# Estimates from a network trained on simulations for known or invented materials (not first-principles results)

formula & space group & theory & K0 [GPa] \\
\hline
Hf2AsN2 & R-3m & ML-DFT-PBEsol & 155 \\